Rough figures, taken from calculations and perturbed at random.

Approximate r2SCAN puts the binding energy of the complex for V_Te²⁺ + V_Te²⁺ -> (V_Te–V_Te)⁴⁺ (positive = bound) for the vacancy–vacancy complex (VTe–VTe) in zinc telluride (remark: v_Te–v_Te can rearrange into a lower defect; v_Te can rearrange into a lower defect) at -1.26 eV.
Property: change in band lineup (InAs minus GaSb); system: nitrogen substituted for antimony at the interface of InAs grown on GaSb(001) (1.33×10¹⁴ per cm²); approximate r2SCAN value: 0.1 eV.
Going by approximate r2SCAN, the migration barrier ΔEm in all three dimensions (upper limit) for ruthenium hopping between interstitial positions in zirconium oxide (P2₁/c, no. 14, monoclinic, +1 charge state, unpaired electrons: 1) should be about 3.11 eV.
In approximate r2SCAN, the (5−/6−) defect level above the top of the valence band associated with the tantalum–strontium complex (TaHf–SrHf) in hafnium dioxide (Pca2₁, no. 29) (remark: some electrons of Sr_Hf–Ta_Hf(-5) may be the host's own; Sr_Hf–Ta_Hf(-5) may not be converged; some electrons of Sr_Hf–Ta_Hf(-6) may be the host's own; Sr_Hf–Ta_Hf(-6) may not be converged) is 4.88 eV.
Using approximate HSE06, we find that the binding energy of the complex for Ga_Si⁰ + Oᵢ⁺ -> (Ga_Si–Oᵢ)⁺ (positive = bound) for the oxygen–gallium complex (Oᵢ–Ga_Si) in 4H-carborundum (P6₃mc, no. 186) is about 1.0 eV.
This section concerns a substitutional Si impurity (Al or Ga site) at the Al₀.₅Ga₀.₅As/GaAs(001) interface (1.56×10¹⁴ per cm²), whose relative energy (Ga site in bulk-like GaAs vs. main interface site) in approximate HSE06 is 0.0 eV.
What does approximate HSE06 give for the binding energy of the complex for C_O³⁺ + Lu_Hf⁻ -> (C_O–Lu_Hf)²⁺ (positive = bound) of the lutetium–carbon complex (LuHf–CO) in m-hafnium dioxide? 1.46 eV.
The entry for the KLaS₂(10-14)/Y₃Al₅O₁₂(100) heterojunction records the approximate r2SCAN+rVV10 with HSE06 band edges valence band offset Ev(KLaS₂) − Ev(Y₃Al₅O₁₂) as 2.0 eV.
Here the conduction band offset Ec(Al₀.₈₇₅Ga₀.₁₂₅Sb) − Ec(AlSb) for the AlSb/Al₀.₈₇₅Ga₀.₁₂₅Sb interface on a (001) GaSb substrate is given by approximate HSE06 + SOC as 0.25 eV.
For the binding energy of the complex for C_O⁺ + F_O⁺ -> (C_O–F_O)²⁺ (positive = bound) for the fluorine–carbon complex (FO–CO) in o-hafnium dioxide (Pca2₁, no. 29), the approximate PBE0 value is about 0.3 eV.
The predicted lowest obtained energy ΔE_min at 4.64 Å defect spacing and charge +1, measured from the closest-pair configuration for the vacancy–strontium complex (VO–SrLa) in rhombohedral lanthanum aluminum oxide (R-3c, no. 167), using approximate r2SCAN, is -0.08 eV.
